Machine-learning estimates, not calculations

Compound  Functional  Remark  Work of separation [J/m²]
tetragonal TiAl3(101) deposited on cubic Laves phase YPt2(111)  ML-predicted r²SCAN+rVV10  -  3.84
NaTl-type LiGa(111) deposited on cubic KCl(100)  ML-predicted r²SCAN+rVV10  this method failed a lab check: work of separation  0.28
cubic LaRu2(111) deposited on hexagonal ZrB2(0001)  ML-predicted r²SCAN+rVV10  -  4.76
hexagonal Zn(0001) deposited on orthorhombic Pd7Se4(010)  ML-predicted r²SCAN+rVV10  -  2.19
L12 ThRh3(111) deposited on tetragonal Pd4S(100)  ML-predicted r²SCAN+rVV10  -  3.65
L12 VIr3(111) deposited on cubic MgSe(100)  ML-predicted r²SCAN+rVV10  this method failed a lab check: work of separation  1.42
hexagonal PdTe(10-10) deposited on α-Ta(110)  ML-predicted r²SCAN+rVV10  -  3.31
La(001) on PtSi(111) (MnP structure)  ML-predicted r²SCAN+rVV10  this method has passed no lab check, and failed one on pairs that react  3.1
rhombohedral MoB2(10-14) deposited on TiSi2(001) [Cmcm]  ML-predicted r²SCAN+rVV10  -  2.85
Pm-3m CuAu3(110) on Fm-3m PtIn2(111)  ML-predicted r²SCAN+rVV10  -  2.2
orthorhombic Fe3Al2Si4(021) deposited on tetragonal TaP(001)  ML-predicted r²SCAN+rVV10  -  4.42
cubic HfRu(110) deposited on tetragonal WB(001)  ML-predicted r²SCAN+rVV10  -  5.01
orthorhombic ScSi(010) deposited on cubic ZrRu(111)  ML-predicted r²SCAN+rVV10  -  3.65
monoclinic Ga2O3(100) deposited on tetragonal CuGaSe2(101)  ML-predicted r²SCAN+rVV10  -  0.41
orthorhombic perovskite NaMgF3(101) deposited on orthorhombic Ge2ON2(110)  ML-predicted r²SCAN+rVV10  -  1.29
hexagonal Cd(10-11) deposited on tetragonal Ga2AsP(100) [zincblende (110)]  ML-predicted r²SCAN+rVV10  this method failed a lab check: work of separation  0.95
P-3m1 PtSe2(0001) on Fd-3m LaPt2(111)  ML-predicted r²SCAN+rVV10  -  1.7
cubic BaNbO3(100) deposited on tetragonal BaCu2O2(001)  ML-predicted r²SCAN+rVV10  this method failed a lab check: work of separation  2.53
trigonal AgScSe2(0001) deposited on cubic GaAs(111)A  ML-predicted r²SCAN+rVV10  -  1.11
rhombohedral Sb2Te3(0001) deposited on orthorhombic Si2N2O(100)  ML-predicted r²SCAN+rVV10  -  0.7
cubic ScNiBi(110) deposited on hexagonal BeO(11-20)  ML-predicted r²SCAN+rVV10  -  0.53
orthorhombic CoGe2(111) deposited on CrB-type NiB(111)  ML-predicted r²SCAN+rVV10  -  2.31
L12 ThRh3(110) deposited on hexagonal Re(0001)  ML-predicted r²SCAN+rVV10  -  4.65
orthorhombic HfTe5(010) deposited on tetragonal Ta3B2(100)  ML-predicted r²SCAN+rVV10  -  1.59
monoclinic TaAs2(20-1) deposited on monoclinic Ga2O3(100)  ML-predicted r²SCAN+rVV10  this method failed a lab check: work of separation  0.38
R-3m B13C2(0001) on Amm2 BaTiO3(100)  ML-predicted r²SCAN+rVV10  this method failed a lab check: work of separation  2.59
cubic V3Sn(110) deposited on tetragonal TiAl3(101)  ML-predicted r²SCAN+rVV10  -  4.48
rhombohedral NaNO3(10-14) deposited on λ-NdBO3(100)  ML-predicted r²SCAN+rVV10  -  0.94
rhombohedral PdCoO2(0001) deposited on monoclinic Ni3Sn4(001)  ML-predicted r²SCAN+rVV10  -  3.93
L12 CuAu3(111) deposited on β′-NbRu(101)  ML-predicted r²SCAN+rVV10  -  3.47
cubic Nb3Al2C(110) deposited on tetragonal LaOF(100)  ML-predicted r²SCAN+rVV10  this method failed a lab check: work of separation  1.47
hexagonal CdSe(11-20) deposited on cubic Cs2PtCl6(100)  ML-predicted r²SCAN+rVV10  -  0.19